Estimates for ideal, clean interfaces

With estimated r2SCAN+rVV10, we obtain for fcc Al(110) deposited on orthorhombic SrRuO<sub>3</sub>(010) an ideal work of separation of 3.56 J m⁻².
With estimated r2SCAN+rVV10, we obtain for rock-salt HoS(100) deposited on tetragonal Ir<sub>3</sub>Si(101) an ideal work of separation of 2.64 J m⁻².
Calculations on hexagonal Ta<sub>2</sub>AlC(0001) deposited on C49 ZrSi<sub>2</sub>(010) with estimated r2SCAN+rVV10 yield an ideal work of separation of 5.44 J m⁻².
Calculations on cubic Fe(110) deposited on hexagonal VB<sub>2</sub>(10-12) with estimated r2SCAN+rVV10 yield an ideal work of separation of 4.44 J m⁻².
Calculations on Pb(001)/KCl(001) with estimated r2SCAN+rVV10 (remark: this method failed a lab check: a work of adhesion's change between two substrates) yield an ideal work of separation of 0.23 J m⁻².
Calculations on Ru(0001)/rutile-type GeO<sub>2</sub>(100) with estimated r2SCAN+rVV10 (remark: this method failed a lab check: a work of adhesion's change between two substrates) yield an ideal work of separation of 1.53 J m⁻².
Calculations on bcc Cr(111) deposited on tetragonal BaWO<sub>4</sub>(101) with estimated r2SCAN+rVV10 (remark: this method failed a lab check: work of separation) yield an ideal work of separation of 0.8 J m⁻².
Calculations on BaNiO3 (10-10) grown on LaCrO3 (110) with estimated r2SCAN+rVV10 yield an ideal work of separation of 1.24 J m⁻².
With estimated r2SCAN+rVV10, we obtain for hexagonal PtSn(10-11) deposited on hexagonal TaSi<sub>2</sub>(10-10) an ideal work of separation of 3.36 J m⁻².
With estimated r2SCAN+rVV10, we obtain for Cmcm CaAg(001) on P63/mmc Nb2AlC(0001) an ideal work of separation of 2.47 J m⁻².
Calculations on Pm-3m NbRh3(110) on P63/mmc WS2(0001) with estimated r2SCAN+rVV10 (remark: this method failed a lab check: work of separation) yield an ideal work of separation of 1.67 J m⁻².
With estimated r2SCAN+rVV10, we obtain for L10 NbIr(101) deposited on orthorhombic CaBr<sub>2</sub>(110) (remark: this method failed a lab check: work of separation) an ideal work of separation of 0.75 J m⁻².
With estimated r2SCAN+rVV10, we obtain for Ca(111)/InTaO<sub>4</sub>(010) (remark: this method failed a lab check: a work of adhesion's change between two substrates) an ideal work of separation of 2.64 J m⁻².
With estimated r2SCAN+rVV10, we obtain for WC-type MoP(0001) deposited on tetragonal ThOS(001) (remark: this method failed a lab check: work of separation) an ideal work of separation of 2.6 J m⁻².
Calculations on monoclinic Co<sub>2</sub>Al<sub>9</sub>(101) deposited on CaCu5-type ThIr<sub>5</sub>(10-10) with estimated r2SCAN+rVV10 yield an ideal work of separation of 4.37 J m⁻².
With estimated r2SCAN+rVV10, we obtain for P63/mmc Hf3Al3C5(0001) on P63/m Nb3Se4(11-20) an ideal work of separation of 1.39 J m⁻².
With estimated r2SCAN+rVV10, we obtain for cubic Pd<sub>3</sub>Sn(111) deposited on hexagonal YCu<sub>5</sub>(0001) an ideal work of separation of 3.48 J m⁻².
Calculations on P6/mmm ScB2(10-11) on Pnma PbCl2(001) with estimated r2SCAN+rVV10 (remark: this method failed a lab check: work of separation) yield an ideal work of separation of 1.14 J m⁻².
Calculations on bcc Li(110) deposited on cubic SrPd<sub>2</sub>(111) with estimated r2SCAN+rVV10 yield an ideal work of separation of 1.73 J m⁻².
With estimated r2SCAN+rVV10, we obtain for antiperovskite Na<sub>3</sub>OCl(110) deposited on rhombohedral Bi<sub>2</sub>GeTe<sub>4</sub>(0001) an ideal work of separation of 0.36 J m⁻².
With estimated r2SCAN+rVV10, we obtain for rhombohedral NiBr<sub>2</sub>(0001) deposited on orthorhombic Sc<sub>2</sub>S<sub>3</sub>(001) an ideal work of separation of 0.28 J m⁻².
With estimated r2SCAN+rVV10, we obtain for hexagonal NbB<sub>2</sub>(10-11) deposited on monoclinic Te<sub>2</sub>O<sub>5</sub>(10-1) (remark: this method failed a lab check: work of separation) an ideal work of separation of 2.98 J m⁻².
Calculations on cubic LuPd(100) deposited on cubic Na<sub>2</sub>S(110) with estimated r2SCAN+rVV10 (remark: this method failed a lab check: work of separation) yield an ideal work of separation of 0.99 J m⁻².
With estimated r2SCAN+rVV10, we obtain for Fm-3m CdO(100) on P-4m2 Si3Ge(110) [diamond structure (100)] an ideal work of separation of 2.25 J m⁻².